Calculated results with some random noise added

ferroelectric orthorhombic HfO2, tantalum–magnesium defect pair (Ta_Hf–Mg_Hf) by approximate HSE06 (remark: some electrons of Mg_Hf–Ta_Hf(-6) may be the host's own; Mg_Hf–Ta_Hf(-6) may not be converged; some electrons of Mg_Hf–Ta_Hf(-7) may be the host's own; Mg_Hf–Ta_Hf(-7) may not be converged) -> transition level ε(6-/7-) measured from the VBM 6.3 eV